Output of a DFT surrogate for possibly hypothetical materials (not first-principles results)

Compound & Space group & Functional & Result \\
\hline
Al$_{3}$CoO$_{6}$ & #36 & ML-HSE06, on the structure from r2SCAN & optical permittivity ε$_{opt}$ 3.57 \\
BaSi(ScO$_{3}$)$_{2}$ & #167 & ML-r²SCAN & electronic part of the relative permittivity at the r²SCAN level 3.81 \\
BiCo$_{2}$GaO$_{5}$ & #2 & ML-r2SCAN+U and HSE06 & optical permittivity ε$_{opt}$ 4.68 \\
AgFeOS & #129 & ML-HSE06 & optical permittivity ε$_{opt}$ 7.83 \\
Al(OH)$_{2}$I·2H$_{2}$O & #15 & ML-HSE06 & optical permittivity ε$_{opt}$ 2.55 \\
Be$_{3}$Al$_{3}$Co$_{4}$O$_{14}$ & #91 & ML-r2SCAN+U and HSE06 & optical permittivity ε$_{opt}$ 4.61 \\
Sr$_{3}$Ca$_{9}$Zr$_{2}$Ti$_{6}$O$_{28}$ & #102 & ML-r²SCAN & electronic part of the relative permittivity at the r²SCAN level 4.73 \\
InGaTe3 & Cc & ML-r²SCAN & optical permittivity ε$_{opt}$ 9.4 \\
NaIn3S5 & Pbam & ML-r²SCAN & optical permittivity ε$_{opt}$ 6.54 \\
Ca2HfBi2PbS8 & Fdd2 & ML-r²SCAN & electronic part of the relative permittivity at the r²SCAN level 8.9 \\
Ba4Ca3S3O18 & Fmmm & ML-HSE06 & optical permittivity ε$_{opt}$ 2.81 \\
F6 Na1 Rb2 Rh1 & Fm-3m & ML-r²SCAN & optical permittivity ε$_{opt}$ 2.35 \\
K$_{2}$ZnTiSe$_{4}$ & #198 & ML-r²SCAN & electronic part of the relative permittivity at the r²SCAN level 4.76 \\
USiO4 & I41/amd & ML-HSE06 & optical permittivity ε$_{opt}$ 3.83 \\
ZrFe$_{3}$(PO$_{4}$)(SO$_{4}$)(OH)$_{6}$ & #160 & ML-HSE06 & optical permittivity ε$_{opt}$ 3.31 \\
LaCu$_{2}$O$_{4}$ & #88 & ML-HSE06 & optical permittivity ε$_{opt}$ 5.91 \\
Al2GeS & I-42d & ML-r2SCAN and r2SCAN+rVV10 & optical permittivity ε$_{opt}$ 8.9 \\
Hg$_{2}$Zn$_{3}$S$_{5}$ & #44 & ML-r²SCAN & optical permittivity ε$_{opt}$ 6.66 \\
BiSbO3 & R3c & ML-HSE06, on the structure from r2SCAN+U & optical permittivity ε$_{opt}$ 5.08 \\
Sr$_{2}$Al$_{2}$Sn$_{2}$O$_{9}$ & #60 & ML-HSE06 & optical permittivity ε$_{opt}$ 3.14 \\
Ca(HF$_{2}$)F & #64 & ML-r²SCAN & electronic part of the relative permittivity at the r²SCAN level 2.08 \\
BaCoSbO$_{5}$ & #55 & ML-HSE06, on the structure from r2SCAN & optical permittivity ε$_{opt}$ 4.18 \\
SrS$_{3}$ (strontium trisulfide) & #41 & ML-r2SCAN and r2SCAN+rVV10 & optical permittivity ε$_{opt}$ 4.97 \\
CuZnO$_{2}$ & #67 & ML-r2SCAN and HSE06 & optical permittivity ε$_{opt}$ 4.85 \\